Surrogate-model predictions

{"formula": "film of P2/c InNbO4(110) on Pbcn Rh2O3(001)", "xc": "surrogate r²SCAN+rVV10", "ideal work of separation [J/m^2]": 1.59}
{"formula": "film of Fm-3m Rb2PtCl6(100) on R-3m Sr2NI(0001)", "xc": "surrogate r²SCAN+rVV10", "ideal work of separation [J/m^2]": 0.3}
{"formula": "film of Pnma NiSi(001) on R-3m RbSmSe2(10-11)", "xc": "surrogate r²SCAN+rVV10", "remark": "this method failed a lab check: work of separation", "ideal work of separation [J/m^2]": 0.77}
{"formula": "film of R-3m LiPb(11-20) on Fm-3m NbN(100)", "xc": "surrogate r²SCAN+rVV10", "ideal work of separation [J/m^2]": 1.12}
{"formula": "film of Fm-3m AgBr(100) on R3m BaTiO3(11-20)", "xc": "surrogate r²SCAN+rVV10", "ideal work of separation [J/m^2]": 0.66}
{"formula": "film of Pm-3m NbRh3(100) on Pm-3m TiIr3(111)", "xc": "surrogate r²SCAN+rVV10", "ideal work of separation [J/m^2]": 5.48}
{"formula": "film of P63/mmc Nb2GaC(0001) on Fm-3m Rh(100)", "xc": "surrogate r²SCAN+rVV10", "ideal work of separation [J/m^2]": 6.28}
{"formula": "film of Im-3m Mo(110) on P2/c GdTaO4(010)", "xc": "surrogate r²SCAN+rVV10", "remark": "this method failed a lab check: work of separation", "ideal work of separation [J/m^2]": 1.58}
{"formula": "Pbcn V2C(010) on P6/mmm TaB2(0001)", "xc": "surrogate r²SCAN+rVV10", "ideal work of separation [J/m^2]": 5.08}
{"formula": "P63/mmc Zn(10-10) on Fm-3m NdTe(100)", "xc": "surrogate r²SCAN+rVV10", "ideal work of separation [J/m^2]": 1.17}
{"formula": "film of P-6m2 MoC(10-10) on P-6m2 NbN(10-12)", "xc": "surrogate r²SCAN+rVV10", "ideal work of separation [J/m^2]": 4.94}
{"formula": "film of I4/mmm TiAl3(001) on Pbcn W2C(010)", "xc": "surrogate r²SCAN+rVV10", "ideal work of separation [J/m^2]": 4.5}